These calculated values have been blurred a little, so none is exact

| compound | system | method | binding energy (isolated defects minus complex) for (B<sub>C</sub>–N<sub>C</sub>)<sup>0</sup> formed from B<sub>C</sub><sup>-</sup> + N<sub>C</sub><sup>+</sup> [eV] |
|---|---|---|---|
| 4H-silicon carbide | nitrogen on the carbon site complexed with boron on the carbon site | approximate HSE06 | 0.98 |